Every entry in this file is a machine-learned estimate of what the listed functional would return, not a calculated or measured result. Some random noise has been added.

Property: interfacial work of separation; system: the interface between Co(0001) and TiN(110) containing 4.8e14 atoms/cm² of nitrogen (remark: this method has passed no lab check, and failed one on pairs that react); ML-estimated r2SCAN+rVV10 value: 2.5 J m⁻².
The ML-estimated r2SCAN meta-GGA prediction for the work of adhesion (energy per area to part the interface into relaxed surfaces, leaving the impurity where the energy is lower) of the Cr(110)-on-N-terminated ε-TaN-structured TaN(11-21) interface carrying an amount of oxygen equivalent to 0.17 ML (remark: not checked against measurements) is 3.1 J m⁻².
For an interface holding fluorine impurities at 4.9e14 cm⁻² between Sc(0001) and TaN-terminated Ta2N(11-21) (remark: not checked against measurements), the ML-estimated r2SCAN meta-GGA relaxed separation work (lower of the values for leaving the impurity on the film or on the substrate) is 2.7 J m⁻².
For the relaxed work of separation for the interface between W(110) and polar orthorhombic hafnia-structured ZrO2(110) containing a sheet density of 1.3e15 fluorine atoms per cm² (remark: not checked against measurements), the ML-estimated r2SCAN meta-GGA value is about 1.1 J m⁻².
For the work of separation after relaxation of Os(0001) on ε-TaN-structured TaN(10-11) with chlorine at 6.3 atoms per nm² between them (remark: this method has passed no lab check, and failed one on pairs that react), ML-estimated r2SCAN+rVV10 yields about 0.44 J m⁻².
The work of separation that ML-estimated r2SCAN meta-GGA assigns to Pt(001) bonded to SrMoO4(112) with 7.4 atoms of magnesium per square nanometre in between (remark: not checked against measurements) is 0.8 J m⁻².
For the relaxed interfacial work of separation of Ba(110)/TiC(110) with 3.8 atoms of sulfur per square nanometre between film and substrate (remark: not checked against measurements), ML-estimated r2SCAN meta-GGA yields 1.9 J m⁻².
Going by ML-estimated r2SCAN+rVV10, the interfacial work of separation for the Bi(0001)/W-terminated WC(0001) stack with 5.1e14 atoms/cm² of nitrogen between the layers (remark: this method has passed no lab check, and failed one on pairs that react) should be 0.8 J m⁻².
If you need the relaxed separation work for the Al(111)/V-terminated VB2(0001) stack with 9.7 nitrogen atoms per square nanometre between the layers (remark: this method has passed no lab check, and failed one on pairs that react), ML-estimated r2SCAN+rVV10 gives 3.1 J m⁻².
